Machine-learning estimates for known or invented materials (not simulated directly)

With ML-r2SCAN+rVV10, we obtain for the Tl(10-10)/1L-MoTe2 junction an unrelaxed work of separation W_sep of 0.43 J/m2.